Neural-network predictions for possibly hypothetical materials:

- Pd₂Ti₂As₃ [R3̄m, #166], (022̄1) slab: ML-r2SCAN surface energy σ 0.77 J m⁻²
- AuCsI₄ [C2/c, #15], (111) slab, from the bulk band edges: ML-r2SCAN+rVV10 ionisation energy 6.14 eV
- Bi2MnSnS6 [P21/c]: ML-r2SCAN+rVV10 average LTC at 300 K excluding isotope scattering, from r2SCAN Boltzmann transport calculations 1.19 W/(m·K)
- Pt₂Sc₃La₂ [C2/m, #12]: ML-r2SCAN formation enthalpy -0.79 eV per atom
- ZnGa2SiN4 [Pmn21], temperature: 300: ML-r2SCAN average LTC at 300 K excluding isotope scattering, from r2SCAN Boltzmann transport calculations 79 W/(m·K)
- GeO₂-Ga₂O₃-TiO₂ glass (molar ratio 80.7:10.5:8.8): ML-r2SCAN (remark: a learned potential made the glass) zero-frequency dielectric constant 7.17
- AgMg₂Sc [I4/mmm, #139], (110) slab: ML-r2SCAN electron work function 3.66 eV
- Al₂Mg₂Se₄S [P3m1, #156]: ML-r2SCAN ε∞ 5.15